A machine-learned model estimated all of the following values to approximate the stated functional; they are not calculations or measurements. Some random noise has been added.

For an interstitial Nb atom at the boundary between Ge(110) and a film of HfGe (remark: an idealized interface), the segregation energy (final minus initial energy as the dopant leaves the semiconductor interior for the best interface site) at the ML-predicted r2SCAN level of theory is -3.3 eV.
The total neutral-cluster binding energy obtained with ML-predicted HSE06 for a vacancy whose nearest neighbours include two C and one Sb in diamond cubic Si is 2.66 eV.
The entry for the Al interstitial located at the Ge(100)/Zn (hcp) boundary (remark: an idealized interface) records the ML-predicted r2SCAN interface segregation energy as about -2.6 eV.
At the ML-predicted r2SCAN level, the interface segregation energy (lowest-energy interface site minus semiconductor bulk site) for one C atom in place of a host Si atom at the IrGa (relaxed from COD 1523837)/Si(111) interface (remark: an idealized interface) is about -0.86 eV.
The ML-predicted HSE06 result for the association energy (neutral pair from neutral constituents, > 0 is attractive) of a vacancy of O next to Cu on Y's site in cubic Y2O3 (Ia-3) is 6.3 eV.
Checked the ML-predicted HSE06 interstitial-to-cluster binding energy for the Fe interstitial held at the Zn4V complex in Si (remark: all defects neutral) and got 2.3 eV.
When the Ta(110)/TiO2-terminated SrTiO3(001) junction incorporating 5.9 C atoms per square nanometre (remark: not checked against measurements) is treated with ML-predicted r2SCAN, the relaxed work of separation (impurity left on the energetically preferred surface) is about 2.6 J m-2.
For the E_bind (neutral pair from neutral constituents, energy released on pairing) of a substitutional lithium dopant neighboring a substitutional niobium dopant in diamond cubic Si (Fd-3m, #227), ML-predicted HSE06 yields 3.4 eV.
For Nb3In on Si(111) with substitutional Se on the Si site at the interface (remark: an idealized interface), we find the ML-predicted r2SCAN interfacial segregation energy (energy at the preferred interface site, taking the semiconductor interior as zero) to be about -2.2 eV.
For the E_bind (isolated defects minus complex) for neutral pair from neutral constituents for the Ni–Hf complex (Ni(Ge)–Hfᵢ) in Ge, the ML-predicted HSE06 value is 2.36 eV.
The ML-predicted r2SCAN number for the work of separation (relaxed separated slabs minus the joined interface, per unit area, with the impurity on its preferred side) of Al(111) deposited over 11.4 atoms of B per square nanometre on B-terminated VB2(0001) (remark: not checked against measurements) is about 1.5 J m-2.
In this work, the work of separation for a film of CoAl(110) on V-terminated VB2(0001) with B at an areal density of 8.3 nm^-2 at the interface (remark: this method has passed no lab check, and failed one on pairs that react) at the ML-predicted r2SCAN+rVV10 level is 4.8 J m-2.
For an interstitial Cu atom placed at the Ni2Si (Co2Si type)-on-Ge(111) interface (remark: an idealized interface), the solute segregation energy (energy with the dopant at its preferred interface site less that with it in the semiconductor) expected from ML-predicted r2SCAN is about -1.6 eV.
What does ML-predicted HSE06 give for the E<sub>b</sub> (positive = bound) for neutral defects of interstitial Cl next to interstitial Zr in CaF2 (Fm-3m)? about 8.5 eV.
According to ML-predicted HSE06, the overall cluster binding energy (all species neutral, positive when more stable than the fully separated parts) for a vacancy whose nearest neighbours include three Se in diamond-cubic Ge (Fd-3m) equals 6.2 eV.
Method: ML-predicted r2SCAN; property: bulk-to-interface segregation energy; structure: As substituting for Ge at the buried interface of Ru (hcp)-covered Ge(100) (remark: an idealized interface); value: about -1.0 eV.
We report the ML-predicted HSE06 E_bind for neutral defects (energy released on pairing) for a manganese–chlorine defect pair (Mn_Ge–Cl_i) in quartz-type GeO2 as 2.07 eV.
Within the ML-predicted HSE06 approximation, the E_bind (neutral pair from neutral constituents, > 0 is attractive) for W in an interstitial position complexed with Si replacing Ga (W_i–Si_Ga) in GaSb-I takes the value about 0.70 eV.
